HgMgSe (Hg fraction 0.375)/In0.1875Al0.8125As0.25Sb0.75 heterojunction, (110) orientation, at the in-plane lattice constant of GaSb by ML-HSE06 + SOC (remark: this method failed a lab check) -> VBO (Hg0.375Mg0.625Se relative to In0.1875Al0.8125As0.25Sb0.75) -1.28 eV
In0.75Al0.25As/In0.1875Ga0.8125Sb on GaAs(001) by ML-HSE06 + SOC (remark: this method failed a lab check) -> VBO (In0.75Al0.25As relative to In0.1875Ga0.8125Sb) -1.09 eV
Al0.9375Ga0.0625As0.9375Sb0.0625/Si heterojunction, (001) orientation, at the in-plane lattice constant of Si0.5Ge0.5 by ML-HSE06 + SOC (remark: this method failed a lab check) -> VBO (Al0.9375Ga0.0625As0.9375Sb0.0625 relative to Si) -0.07 eV
ZnSSe (Se fraction 0.8125)/InGaAs (In fraction 0.75) heterojunction, (110) orientation, at the in-plane lattice constant of Ge by ML-HSE06 + SOC (remark: this method failed a lab check) -> VBO (ZnS0.1875Se0.8125 relative to In0.75Ga0.25As) -1.33 eV
InAs0.5P0.3125Sb0.1875/InGaAs (In fraction 0.4375) heterojunction, (110) orientation, at the in-plane lattice constant of InP by ML-HSE06 + SOC (remark: this method failed a lab check) -> VBO (InAs0.5P0.3125Sb0.1875 relative to In0.4375Ga0.5625As) 0.31 eV
GaAs/GaP heterojunction, (001) orientation, at the in-plane lattice constant of GaP by ML-HSE06 + SOC (remark: this method failed a lab check) -> VBO (GaAs relative to GaP) 0.72 eV
InAlP (In fraction 0.9375)/GaAsSb (Sb fraction 0.5625) heterojunction, (001) orientation, at the in-plane lattice constant of AlAs0.5Sb0.5 by ML-HSE06 + SOC (remark: this method failed a lab check) -> VBO (In0.9375Al0.0625P relative to GaAs0.4375Sb0.5625) -0.84 eV
AlP0.8125Sb0.1875/In0.0625Ga0.9375As0.75P0.25 on GaAs(110) by ML-HSE06 + SOC (remark: this method failed a lab check) -> VBO (AlP0.8125Sb0.1875 relative to In0.0625Ga0.9375As0.75P0.25) -0.37 eV
In0.75Al0.25As0.5625P0.4375/MgS heterojunction, (001) orientation, at the in-plane lattice constant of ZnSe by ML-HSE06 + SOC (remark: this method failed a lab check) -> VBO (In0.75Al0.25As0.5625P0.4375 relative to MgS) 2.45 eV
SiGe (Ge fraction 0.75)/InGaP (In fraction 0.75) heterojunction, (001) orientation, at the in-plane lattice constant of GaAs by ML-HSE06 + SOC (remark: this method failed a lab check) -> VBO (Si0.25Ge0.75 relative to In0.75Ga0.25P) 0.71 eV
InGaP (In fraction 0.4375)/InAlAs (In fraction 0.3125) heterojunction, (001) orientation, at the in-plane lattice constant of InP by ML-HSE06 + SOC (remark: this method failed a lab check) -> VBO (In0.4375Ga0.5625P relative to In0.3125Al0.6875As) 0.07 eV
InAlP (In fraction 0.1875)/HgMgS (Hg fraction 0.3125) heterojunction, (001) orientation, at the in-plane lattice constant of GaAs by ML-HSE06 + SOC (remark: this method failed a lab check) -> VBO (In0.1875Al0.8125P relative to Hg0.3125Mg0.6875S) 0.90 eV
Al0.75Ga0.25As0.5P0.5/GaAs0.5P0.5 on GaAs(001) by ML-HSE06 + SOC (remark: this method failed a lab check) -> VBO (Al0.75Ga0.25As0.5P0.5 relative to GaAs0.5P0.5) -0.45 eV
ZnSe/GaAsP (P fraction 0.4375) heterojunction, (110) orientation, at the in-plane lattice constant of Ge by ML-HSE06 + SOC (remark: this method failed a lab check) -> VBO (ZnSe relative to GaAs0.5625P0.4375) -0.81 eV
GaAsSb (Sb fraction 0.3125)/ZnSe heterojunction, (001) orientation, at the in-plane lattice constant of GaSb by ML-HSE06 + SOC (remark: this method failed a lab check) -> VBO (GaAs0.6875Sb0.3125 relative to ZnSe) 0.98 eV
InGaP (In fraction 0.4375)/InAlP (In fraction 0.0625) heterojunction, (001) orientation, at the in-plane lattice constant of GaAs by ML-HSE06 + SOC (remark: this method failed a lab check) -> VBO (In0.4375Ga0.5625P relative to In0.0625Al0.9375P) 0.39 eV
GaP/In0.375Ga0.625As0.375Sb0.625 heterojunction, (001) orientation, at the in-plane lattice constant of InP by ML-HSE06 + SOC (remark: this method failed a lab check) -> VBO (GaP relative to In0.375Ga0.625As0.375Sb0.625) -0.71 eV
MgSSe (Se fraction 0.1875)/ZnSeTe (Te fraction 0.25) heterojunction, (110) orientation, at the in-plane lattice constant of GaAs by ML-HSE06 + SOC (remark: this method failed a lab check) -> VBO (MgS0.8125Se0.1875 relative to ZnSe0.75Te0.25) -1.81 eV
In0.1875Ga0.8125N/GaN on Al0.1875Ga0.8125N(0001) by ML-HSE06 + SOC (remark: this method failed a lab check) -> VBO (In0.1875Ga0.8125N relative to GaN) 0.25 eV
Si0.625Ge0.3125Sn0.0625/Ge heterojunction, (001) orientation, at the in-plane lattice constant of Si0.96875Sn0.03125 by ML-HSE06 + SOC (remark: this method failed a lab check) -> VBO (Si0.625Ge0.3125Sn0.0625 relative to Ge) -0.51 eV
SiGe (Ge fraction 0.90625)/In0.125Al0.875P0.8125Sb0.1875 heterojunction, (110) orientation, at the in-plane lattice constant of Ge by ML-HSE06 + SOC (remark: this method failed a lab check) -> VBO (Si0.09375Ge0.90625 relative to In0.125Al0.875P0.8125Sb0.1875) 1.03 eV
Hg0.3125Zn0.6875S0.375Te0.625/InAsP (P fraction 0.5) heterojunction, (110) orientation, at the in-plane lattice constant of AlAs by ML-HSE06 + SOC (remark: this method failed a lab check) -> VBO (Hg0.3125Zn0.6875S0.375Te0.625 relative to InAs0.5P0.5) 0.02 eV
Al0.3125Ga0.6875As0.9375Sb0.0625/ZnSe heterojunction, (001) orientation, at the in-plane lattice constant of GaAs by ML-HSE06 + SOC (remark: this method failed a lab check) -> VBO (Al0.3125Ga0.6875As0.9375Sb0.0625 relative to ZnSe) 0.91 eV
In0.875Ga0.125As0.25P0.75/AlSb on Al0.3125Ga0.6875Sb(001) by ML-HSE06 + SOC (remark: this method failed a lab check) -> VBO (In0.875Ga0.125As0.25P0.75 relative to AlSb) -0.27 eV
MgS/AlSb heterojunction, (110) orientation, at the in-plane lattice constant of Ge by ML-HSE06 + SOC (remark: this method failed a lab check) -> VBO (MgS relative to AlSb) -2.49 eV
Ge/In0.875Al0.125As0.3125P0.6875 heterojunction, (001) orientation, at the in-plane lattice constant of GaAs by ML-HSE06 + SOC (remark: this method failed a lab check) -> VBO (Ge relative to In0.875Al0.125As0.3125P0.6875) 0.70 eV
GaN/InAlN (In fraction 0.3125) heterojunction, (10−10) orientation, at the in-plane lattice constant of Cd0.25Zn0.75O by ML-HSE06 + SOC (remark: this method failed a lab check) -> VBO (GaN relative to In0.3125Al0.6875N) 0.18 eV
In0.3125Al0.3125Ga0.375N/InAlN (In fraction 0.0625) heterojunction, (0001) orientation, at the in-plane lattice constant of GaN by ML-HSE06 + SOC (remark: this method failed a lab check) -> VBO (In0.3125Al0.3125Ga0.375N relative to In0.0625Al0.9375N) 0.66 eV
Si0.15625Ge0.8125Sn0.03125/Ge on Si0.125Ge0.875(001) by ML-HSE06 + SOC (remark: this method failed a lab check) -> VBO (Si0.15625Ge0.8125Sn0.03125 relative to Ge) -0.08 eV
In0.4375Al0.5625As0.5625Sb0.4375/Al0.5625Ga0.4375As0.125Sb0.875 heterojunction, (001) orientation, at the in-plane lattice constant of AlAs0.4375Sb0.5625 by ML-HSE06 + SOC (remark: this method failed a lab check) -> VBO (In0.4375Al0.5625As0.5625Sb0.4375 relative to Al0.5625Ga0.4375As0.125Sb0.875) -0.29 eV
InAlN (In fraction 0.375)/AlGaN (Al fraction 0.5) heterojunction, (0001) orientation, at the in-plane lattice constant of GaN by ML-HSE06 + SOC (remark: this method failed a lab check) -> VBO (In0.375Al0.625N relative to Al0.5Ga0.5N) 0.39 eV
In0.25Al0.125Ga0.625As/AlP on In0.125Ga0.875As(001) by ML-HSE06 + SOC (remark: this method failed a lab check) -> VBO (In0.25Al0.125Ga0.625As relative to AlP) 0.82 eV